Estimated by a model fitted to DFT

crystal	case	method	remark	result
α-quartz SiO2	Al occupying one Si site paired with an interstitial N atom at nearest-neighbour distance	surrogate HSE06	-	E_B (neutral) 3.07 eV
wurtzite GaN	complex of Ag in place of one Ga atom and P at a N site	ML-estimated HSE06	shallow levels aren't counted	+3/+2 transition level relative to the CBM (downward) 2.77 eV